Estimates, from a fitted model

# ML-estimated elastic constant C11 [GPa]; ML-estimated thermal conductivity [W/(m K)]
Mg2Co3As4Cl3F27 | 53 1.4
MnHBr3 | 34.4 1.2
Dy<sub>0.9</sub>Pr<sub>0.1</sub> | 68 7.4
Nd0.2Dy0.8NiSi | 180 10
Ga<sub>7</sub>Br<sub>10</sub> | 22.1 1.2
Ba<sub>3</sub>Li<sub>2</sub>MnBr<sub>10</sub> | 42.7 0.62
LiK<sub>3</sub>Cr<sub>2</sub>O<sub>8</sub> | 52 1.8
Cd2Ge | 90 12
Al2Cd3Ge3O12 | 260 3.7
CeMoNi | 141 7.3
Ga<sub>2</sub>Ca<sub>3</sub>WO<sub>9</sub> | 231 2.4
rhombohedral CrFe<sub>2</sub>Ni (R-3m) | 222 30
Hf<sub>4</sub>Si<sub>3</sub>O<sub>14</sub> | 458 10
Ta<sub>0.95</sub>Mo<sub>0.05</sub> | 283 37
Hf<sub>0.1</sub>Co<sub>0.9</sub> | 250 27
cubic Fe<sub>0.79</sub>Ni<sub>0.21</sub> (Fm-3m) | 165 65
Fe<sub>4</sub>Rh<sub>3</sub> | 238 46
Ni<sub>0.2</sub>Hg<sub>0.8</sub>F<sub>2</sub> | 125 1.0